Surrogate-model predictions

| crystal | theory | remark | result |
|---|---|---|---|
| Sb (0001) (R-3m) deposited on Cr3C (010) (Pnma) | ML-predicted r2SCAN+rVV10 | - | work per unit area to separate the interface into two free surfaces 2.96 J/m^2 |
| Pt (111) (Fm-3m) deposited on Tm2O2S (0001) (P-3m1) | ML-predicted r2SCAN+rVV10 | this method failed a lab check: work of separation | work per unit area to separate the interface into two free surfaces 1.5 J/m^2 |
| Ca3WO6 (010) (P2_1/c) deposited on RbAu (110) (Pm-3m) | ML-predicted r2SCAN+rVV10 | - | work per unit area to separate the interface into two free surfaces 0.86 J/m^2 |
| Ti2N (110) (P4_2/mnm) deposited on Ag (111) (Fm-3m) | ML-predicted r2SCAN+rVV10 | - | work per unit area to separate the interface into two free surfaces 2.64 J/m^2 |
| Na (110)/zircon-type HfSiO4 (100) interface | ML-predicted r2SCAN+rVV10 | this method failed a lab check: a work of adhesion's change between two substrates | reversible work per unit area to separate the interface into two free surfaces 0.68 J/m^2 |
| Zr2InN (0001) (P6_3/mmc) deposited on Ag (110) (Fm-3m) | ML-predicted r2SCAN+rVV10 | - | work per unit area to separate the interface into two free surfaces 2.96 J/m^2 |
| LaPt2 (110) (Fd-3m) deposited on Mo2B (211) (I4/mcm) | ML-predicted r2SCAN+rVV10 | - | work per unit area to separate the interface into two free surfaces 3.43 J/m^2 |
| As (0001) (R-3m) deposited on ErAuSn (110) (F-43m) | ML-predicted r2SCAN+rVV10 | this method failed a lab check: work of separation | work per unit area to separate the interface into two free surfaces 1.25 J/m^2 |
| Fd-3m MgCu2(111) on P63/mmc Cr2AlC(0001) | ML-predicted r2SCAN+rVV10 | - | work per unit area to separate the interface into two free surfaces 4.32 J/m^2 |
| SiC (110) (F-43m) deposited on CdSnAs2 (110) (I-42d) | ML-predicted r2SCAN+rVV10 | - | work per unit area to separate the interface into two free surfaces 1.62 J/m^2 |
| NbAu2 (11-20) (P6/mmm) deposited on Hf2S (10-12) (P6_3/mmc) | ML-predicted r2SCAN+rVV10 | - | work per unit area to separate the interface into two free surfaces 3.71 J/m^2 |
| Sn2S3 (001) (Pnma) deposited on CaCd2As2 (0001) (P-3m1) | ML-predicted r2SCAN+rVV10 | - | work per unit area to separate the interface into two free surfaces 0.4 J/m^2 |
| P-3m1 Ta2C(0001) on P6/mmm TiB2(10-11) | ML-predicted r2SCAN+rVV10 | - | work per unit area to separate the interface into two free surfaces 5.01 J/m^2 |
| Nb (111) (Im-3m) deposited on V5Si3 (101) (I4/mcm) | ML-predicted r2SCAN+rVV10 | - | work per unit area to separate the interface into two free surfaces 4.43 J/m^2 |
| IrSi (011) (Pnma) deposited on MgS (100) (Fm-3m) | ML-predicted r2SCAN+rVV10 | this method failed a lab check: work of separation | work per unit area to separate the interface into two free surfaces 0.97 J/m^2 |
| Cu3Au (111) (Pm-3m) deposited on Sc5Si3 (0001) (P6_3/mcm) | ML-predicted r2SCAN+rVV10 | - | work per unit area to separate the interface into two free surfaces 2.74 J/m^2 |